Surrogate-model predictions

| formula | system | functional | binding energy (positive if they attract) (Al_Ti(-1) + Mn_i(+2) → Al_Ti–Mn_i(+1)) [eV] |
|---|---|---|---|
| rutile (TiO2) | Al substituting for Ti next to interstitial Mn | ML-estimated HSE06 | 0.45 |